Task: estimate the ML-r2SCAN+rVV10 result for CuAu(101) deposited on Ta-terminated tantalum nitride (10−12) (tungsten carbide structure) (remark: this method failed a lab check).
Answer: work of separation 3.56 J/m²

Task: estimate the ML-r2SCAN+rVV10 result for titanium nitride (001) deposited on iridium oxide (100) (rutile type) (remark: this method failed a lab check).
Answer: work of separation 3.15 J/m²

Q: What does ML-r2SCAN+rVV10 give for ruthenium aluminide (110) deposited on SrVO3(110) (cubic perovskite type) (remark: this method failed a lab check)?
A: The work of separation is 1.59 J/m².

Q: What does ML-r2SCAN+rVV10 give for CuZn(110) on SnO2(101) (rutile structure) (remark: this method failed a lab check)?
A: The work of separation is 1.71 J/m².

Task: estimate the ML-r2SCAN+rVV10 result for potassium(110) deposited on BaO-terminated barium titanate (001) (cubic perovskite type) (remark: this method failed a lab check).
Answer: work of separation 0.28 J/m²

Q: What does ML-r2SCAN+rVV10 give for Cu3Au(111) deposited on VSi-terminated trivanadium silicide (001) (A15 type) (remark: this method failed a lab check)?
A: The work of separation is 3.41 J/m².

Task: estimate the ML-r2SCAN+rVV10 result for CuZn(110) deposited on magnesium fluoride (101) (rutile type) (remark: this method failed a lab check).
Answer: work of separation 0.44 J/m²

Task: estimate the ML-r2SCAN+rVV10 result for Sr(001) on BaO-ended BaTiO3(001) (cubic perovskite structure) (remark: this method failed a lab check).
Answer: work of separation 0.79 J/m²

Q: What does ML-r2SCAN+rVV10 give for CuAu(101) deposited on molybdenum diboride (01−12) (rhombohedral molybdenum diboride type) (remark: this method failed a lab check)?
A: The work of separation is 2.92 J/m².

Q: What does ML-r2SCAN+rVV10 give for Au(111) on W-ended W2B(001) (CuAl2 structure) (remark: this method failed a lab check)?
A: The work of separation is 3.96 J/m².

Task: estimate the ML-r2SCAN+rVV10 result for copper(111) deposited on vanadium nitride (001) (rock salt type) (remark: this method failed a lab check).
Answer: work of separation 1.82 J/m²

Q: What does ML-r2SCAN+rVV10 give for Ir(111) on NbSi2(11−21) (C40 structure) (remark: this method failed a lab check)?
A: The work of separation is 4.86 J/m².

Q: What does ML-r2SCAN+rVV10 give for lead(111) deposited on osmium diboride (110) (ruthenium diboride type) (remark: this method failed a lab check)?
A: The work of separation is 1.56 J/m².

Task: estimate the ML-r2SCAN+rVV10 result for Cu3Au(111) deposited on lanthanum oxide (0001) (A-type sesquioxide type) (remark: this method failed a lab check).
Answer: work of separation 0.91 J/m²

Q: What does ML-r2SCAN+rVV10 give for iridium(111) deposited on Nb-terminated niobium diboride (0001) (aluminium diboride type) (remark: this method failed a lab check)?
A: The work of separation is 6.33 J/m².

Q: What does ML-r2SCAN+rVV10 give for W(110) on WO2(111) (tugarinovite structure) (remark: this method failed a lab check)?
A: The work of separation is 2.74 J/m².

Task: estimate the ML-r2SCAN+rVV10 result for nickel(111) deposited on ditantalum silicide (101) (CuAl2 type) (remark: this method failed a lab check).
Answer: work of separation 4.69 J/m²

Q: What does ML-r2SCAN+rVV10 give for Ir(111) on AlF3(10−10) (rhombohedral trifluoride structure) (remark: this method failed a lab check)?
A: The work of separation is 0.23 J/m².

Task: estimate the ML-r2SCAN+rVV10 result for iridium(111) deposited on lithium phosphate (010) (lithiophosphate type) (remark: this method failed a lab check).
Answer: work of separation 0.73 J/m²

Task: estimate the ML-r2SCAN+rVV10 result for copper(111) deposited on lanthanum phosphate (001) (monazite type) (remark: this method failed a lab check).
Answer: work of separation 0.70 J/m²

Q: What does ML-r2SCAN+rVV10 give for CuZn(110) on KCl(110) (rock salt structure) (remark: this method failed a lab check)?
A: The work of separation is 0.35 J/m².

Q: What does ML-r2SCAN+rVV10 give for nickel(001) deposited on disilicon dinitride oxide (110) (sinoite type) (remark: this method failed a lab check)?
A: The work of separation is 2.31 J/m².

Q: What does ML-r2SCAN+rVV10 give for CuAu(101) deposited on lanthanum gallate (120) (orthorhombic perovskite type) (remark: this method failed a lab check)?
A: The work of separation is 1.00 J/m².

Task: estimate the ML-r2SCAN+rVV10 result for CuPd(110) deposited on lead(II) oxide (001) (litharge type) (remark: this method failed a lab check).
Answer: work of separation 1.07 J/m²